Values estimated by a neural network for known or invented materials.

- (001) HgCu₂(AlO₃)₂ surface [I-42m, tetragonal], from the bulk band edges: ML-HSE06 ionization potential 6.41 eV
- NpNi₂B₂ (neptunium nickel boride) [I4/mmm, tetragonal]: ML-r2SCAN predicted band gap 0.00 eV
- junction between AlAs₁₋ₓSbₓ (x = 0.0625) and HgₓCd₁₋ₓS (x = 0.1875), strained to InP (110): ML-HSE06 + spin-orbit coupling (remark: this method failed a lab check) electron barrier from the first layer into the second -1.03 eV
- MgAl₂O₄(110) (Fd-3m)/Al₄CO₄(110) (Cmc2₁) interface, fit 2: ML-r²SCAN+rVV10 (remark: this method failed a lab check) work of separation 2.09 J/m²
- Mg₂SiO₄ [P-3m1, trigonal], substitutional Fe on the Mg site, in the growth that favours it most: ML-r²SCAN with HSE06 band edges (remark: further charges may be stable) formation energy with Fermi level in mid gap 0.60 eV
- Gd₃BiO₃(20-1) (C2/m)/RhTe(10-10) (P6₃/mmc) interface: ML-r²SCAN+rVV10 (remark: this method failed a lab check) work of separation 1.30 J/m²
- Ca3CdON2 [P4/mmm], (110) surface: ML-r2SCAN ionization potential 3.35 eV
- Hf₃Zr₄Ti₈N₁₂ (hafnium zirconium titanium nitride) [Pc, monoclinic], (010) facet: an ML model of the study of adsorption in HSE06 (starting from r²SCAN's structures) adsorption energy of O by HSE06 -2.64 eV
- In0.6875Al0.0625Ga0.25As/CdS on GaAs(110): ML-HSE06 + spin-orbit coupling (remark: this method failed a lab check) hole barrier from the first layer into the second 1.53 eV
- a-Sr₀.₇Si₀.₃O₁.₃ in contact with 4H-SiC: ML-r²SCAN with hybrid band edges (remark: a learned potential made the glass; this method failed a lab check) electron barrier 0.56 eV
- La2Au2Pb3O10 [Cmce], (100) surface: ML-r2SCAN ionization potential 5.27 eV
- CsRb₄Ca₂H₉ (cesium rubidium calcium hydride) [I4/mmm, tetragonal], interstitial Ca: ML-HSE06 (remark: further charges may be stable) transition level above valence band (+1/0) 3.52 eV
- Zr₅In₃Si (zirconium indium silicide) [P4/mmm, tetragonal], (001) facet: ML-r²SCAN+rVV10 work function 4.20 eV
- Ba₁₃Sr₇Ag₇AsPd₈ [I4mm, tetragonal]: ML-r2SCAN plasma frequency 1.78 eV
- ZnO(000-1)/NbN interface: ML-r²SCAN with HSE06 band edges (remark: this method failed a lab check) electron barrier 0.11 eV
- Fm-3m KH(100) on I41/a SrWO4(001), fit 3: ML-r²SCAN+rVV10 with HSE06 band edges valence offset (film less substrate) 2.71 eV